Surrogate-model predictions

We ran ML-estimated r²SCAN+rVV10 on TiTe2 (0001) with a Ru4Si3 (001) overlayer and found that its separation work is 1.11 J/m². When Ti8C5 (01-15) with a LaPd3 (111) overlayer is calculated with ML-estimated r²SCAN+rVV10, the separation work is 3.18 J/m². When LaZn (100) with an As (0001) overlayer is calculated with ML-estimated r²SCAN+rVV10, the separation work is 1.91 J/m². We ran ML-estimated r²SCAN+rVV10 on AgCu2PS4 (010) with a Cu2CdSiS4 (010) overlayer and found that its separation work is 0.76 J/m². We ran ML-estimated r²SCAN+rVV10 on a Nb (110) coating on rock salt-structured ZrN (110) (remark: this method has passed no lab check, and failed one on pairs that react) and found that its ideal work of separation (W_sep) is 3.83 J/m². We ran ML-estimated r²SCAN+rVV10 on Cmcm YGe3(010) on I4/mmm Sr2TiO4(110) (remark: this method failed a lab check: work of separation) and found that its separation work is 1.37 J/m². We ran ML-estimated r²SCAN+rVV10 on SiO2 (101) (I-42d) with a Ca3VN3 (010) overlayer and found that its separation work is 2.12 J/m². When TiIr3 (110) with a WC (10-10) overlayer is calculated with ML-estimated r²SCAN+rVV10, the separation work is 5.21 J/m². We ran ML-estimated r²SCAN+rVV10 on YCo5 (11-21) with a TiSi2 (001) (Fddd) overlayer and found that its separation work is 4.03 J/m². When a Ga (010) coating on Ta-terminated ε-Fe2N-structured Ta2N (0001) is calculated with ML-estimated r²SCAN+rVV10 (remark: this method has passed no lab check, and failed one on pairs that react), the ideal work of separation (W_sep) is 3.73 J/m². When Pt3Ge (211) with a Cr (100) overlayer is calculated with ML-estimated r²SCAN+rVV10, the separation work is 4.17 J/m². We ran ML-estimated r²SCAN+rVV10 on Pnma SrNbO3(100) on P-4m2 InGaAs2(112) [zincblende (110)] (remark: this method failed a lab check: work of separation) and found that its separation work is 1.4 J/m².